Predictions of a model fitted to DFT for materials that may not exist:

Ba(OH)At (Pnma) was studied in ML-HSE06, where its electronic part of the relative permittivity (ε$_{el}$) equals 3.58.

Within ML-r²SCAN, CeZr$_{11}$O$_{24}$ (Cm) is found to have a ΔH$_f$ of -3.72 eV/atom.

Within ML-r²SCAN+rVV10 with HSE06 band edges, a lithium (100)/calcium peroxide (001) stack (remark: this method failed a lab check) is found to have an n-type Schottky barrier height of 1.78 eV.

CuPd (110) on Sn-terminated titanium tin carbide (0001) was studied in ML-r²SCAN+rVV10 (remark: this method failed a lab check), where its work of interfacial separation per unit area equals 2.95 J m-2.

a-Ge$_{16}$As$_{22}$S$_{62}$ was studied in an ML model of a learned potential, where its specific mass equals 2.72 g cm⁻³.

a LaCd (100)/Rb$_2$HgO$_2$ (110) stack was studied in ML-r²SCAN+rVV10 with HSE06 band edges (remark: this method failed a lab check), where its n-type Schottky barrier height equals 0.46 eV.

Within ML-r²SCAN+rVV10 with HSE06 band edges, cubic cadmium selenide (100) on a hafnium triselenide (001) substrate is found to have a hole barrier from the film into the substrate of 0.32 eV.

Within ML-r²SCAN, the (010) surface of C8H7CuO2S (Pc) (from the bulk band edges) is found to have a valence band maximum below the vacuum level of 4.33 eV.

amorphous Ta44La39Si17 oxide was studied in ML-r²SCAN (remark: a learned potential made the glass), where its ε$_s$ equals 17.6.

Within ML-HSE06, lithium on the zinc site (Li$_{Zn}$) in BeZnGe$_2$As$_4$ (I$\bar{4}$) (remark: further charges may be stable) is found to have a charge-state transition level (0/−) referenced to the VBM of 0.03 eV.

the barium zirconate/Ba$_{0.5}$Sr$_{0.5}$TiO$_3$ heterojunction on SrHf$_{0.75}$Ti$_{0.25}$O$_3$(001) was studied in an ML model of a dielectric-dependent hybrid + SOC (remark: this method failed a lab check), where its hole barrier from the first layer into the second layer equals -0.73 eV.

amorphous Bi15Ge7Te78 was studied in ML-r²SCAN with HSE06's shift (remark: a learned potential made the glass; this method failed a lab check), where its estimated Tauc gap equals 0.61 eV.